Approximate values: calculated results with some random noise added.

For a system consisting of H in Ti at 750 K, the approximate r2SCAN segregation energy at the most favorable site is about -0.4 eV.
Approximate r2SCAN predicts the segregation energy at the most favorable site for Sr-doped Al at 500 K to be about -2.23 eV.
The approximate r2SCAN result for the segregation energy at the most favorable site of H-doped Ti at 750 K is -0.6 eV.
The segregation energy at the most favorable site that approximate r2SCAN assigns to Pt-doped Co at 900 K is about -0.96 eV.
For Pd-doped Ti at 600 K, the segregation energy at the most favorable site expected from approximate r2SCAN is about -0.29 eV.
What does approximate r2SCAN give for the segregation energy at the most favorable site of Se-doped Mo at 750 K? -2.00 eV.
When Te-doped Ag at 800 K is treated with approximate r2SCAN, the segregation energy at the most favorable site is -0.48 eV.
